Machine-learning estimates, not calculations

Crystal & Functional & Remark & Work of separation [J/m²] \\
\hline
Pnnm NiSb2(010) on R-3m SrSn2As2(0001) & estimated r2SCAN+rVV10 & - & 0.6 \\
Ir (001)/SiO$_{2}$ (111) (α-cristobalite type) stack & estimated r2SCAN+rVV10 & this method failed a lab check: a work of adhesion's change between two substrates & 1 \\
orthorhombic Sr$_{3}$Sn$_{2}$O$_{7}$ (100) grown on cubic IrP$_{3}$ (100) & estimated r2SCAN+rVV10 & - & 1.2 \\
hexagonal PtSb (10-11) grown on L12 PaIr$_{3}$ (100) & estimated r2SCAN+rVV10 & - & 3.1 \\
orthorhombic RuB$_{2}$ (001) grown on Cu3Au-type HfIr$_{3}$ (111) & estimated r2SCAN+rVV10 & - & 4.5 \\
tetragonal WSi$_{2}$ (101) grown on hexagonal TaSi$_{2}$ (0001) & estimated r2SCAN+rVV10 & - & 3.3 \\
hexagonal close-packed Lu (10-11) grown on α-Al (110) & estimated r2SCAN+rVV10 & - & 2.6 \\
tetragonal HfH$_{2}$ (101) grown on B2 NdZn (110) & estimated r2SCAN+rVV10 & - & 1.9 \\